Estimated by a model fitted to DFT

{"compound": "hexagonal lanthanum oxide", "system": "migration of the As interstitial, charge state +1", "method": "ML-predicted r2SCAN meta-GGA", "migration barrier [eV]": 1.07}
{"compound": "gallium antimonide", "system": "defect pair of Ti replacing Ga and Na replacing Ga", "method": "estimated HSE06 hybrid DFT", "association energy (energy released on pairing) for neutral defects [eV]": 1.12}
{"compound": "2H-MoS2", "space_group": "P63/mmc", "system": "O on S's site next to Si on Mo's site", "method": "surrogate HSE06 hybrid DFT", "association energy (energy released on pairing) for O_S^{0} + Si_Mo^{0} ⇌ (O_S-Si_Mo)^{0} [eV]": 0.23}
{"compound": "aluminum nitride", "system": "defect pair of Re replacing Al and Ge replacing Al", "method": "estimated HSE06 hybrid DFT", "association energy (energy released on pairing) for Ge_Al^{-} + Re_Al^{0} ⇌ (Ge_Al-Re_Al)^{-} [eV]": 0.9}
{"compound": "4H-silicon carbide", "space_group": "P6_3mc", "system": "defect pair of Lu replacing C and Cd replacing C", "method": "estimated HSE06 hybrid DFT", "association energy (energy released on pairing) for Fermi level in the middle of the gap [eV]": 1.83}
{"compound": "theta-alumina", "system": "defect pair of Ti replacing Al and Se replacing O", "method": "ML-HSE06 hybrid DFT", "association energy (energy released on pairing) for Se_O^{0} + Ti_Al^{-} ⇌ (Se_O-Ti_Al)^{-} [eV]": 0.57}
{"compound": "zincblende boron nitride", "system": "defect pair of Ta replacing B and Si replacing B", "method": "ML-estimated HSE06 hybrid DFT", "association energy (energy released on pairing) for Si_B^{+} + Ta_B^{+} ⇌ (Si_B-Ta_B)^{2+} [eV]": -0.47}
{"compound": "diamond-cubic Ge", "space_group": "Fd-3m", "system": "interstitial Fe next to interstitial O", "method": "ML-predicted HSE06 hybrid DFT", "association energy (energy released on pairing) for Fe_i^{0} + O_i^{0} ⇌ (Fe_i-O_i)^{0} [eV]": 0.4}
{"compound": "titanium nitride", "system": "vacancy-assisted diffusion of substitutional Pt on N sites", "method": "ML-r2SCAN meta-GGA", "migration barrier [eV]": 3.71}
{"compound": "argutite (germanium dioxide)", "system": "defect pair of a Fe interstitial and the O vacancy", "method": "ML-predicted HSE06 hybrid DFT", "remark": "shallow levels aren't counted", "(+/0) level relative to the valence band maximum [eV]": 3.46}
{"compound": "m-zirconia", "system": "defect pair of a F interstitial and Mo replacing Zr", "method": "ML-predicted HSE06 hybrid DFT", "association energy (energy released on pairing) for Mo_Zr^{+} + F_i^{-} ⇌ (Mo_Zr-F_i)^{0} [eV]": 0.38}
{"compound": "monoclinic hafnium oxide", "system": "defect pair of a N interstitial and a Li interstitial", "method": "ML-estimated HSE06 hybrid DFT", "remark": "shallow levels aren't counted", "(3+/2+) level relative to the valence band maximum [eV]": 1.79}
{"compound": "bixbyite indium oxide", "system": "defect pair of the O vacancy and Cl replacing O", "method": "ML-predicted HSE06 hybrid DFT", "association energy (energy released on pairing) for Cl_O^{+} + V_O^{+} + e⁻ ⇌ (Cl_O-V_O)^{+} [eV]": -0.05}
{"compound": "anatase titanium dioxide", "system": "migration of the Sb interstitial, charge state +1", "method": "ML-predicted r2SCAN meta-GGA", "migration barrier [eV]": 1.07}
{"compound": "HfZrO4", "space_group": "Pc", "system": "Cu on Zr's site next to La on Zr's site, an ordered alloy", "method": "ML-estimated HSE06 hybrid DFT", "remark": "shallow levels aren't counted", "(2+/+) level relative to the valence band maximum [eV]": 0.43}
{"compound": "zinc-blende GaAs", "space_group": "F-43m", "system": "Cl on As's site next to In on Ga's site", "method": "ML-estimated HSE06 hybrid DFT", "remark": "shallow levels aren't counted", "(2+/0) level relative to the valence band maximum [eV]": 0.89}